{"compound": "1L-PtTe2 on a TaC (100) electrode", "method": "ML-r2SCAN+rVV10 with HSE06 band edges", "remark": "this method failed a lab check", "electron barrier [eV]": 0.53}
{"compound": "Rb12Ba2Pb3I3Br19", "space_group": "Fmm2", "system": "Br vacancy", "method": "ML-DD-RSH-CAM", "remark": "further charges may be stable", "transition level above valence band (0/-1) [eV]": 4.51}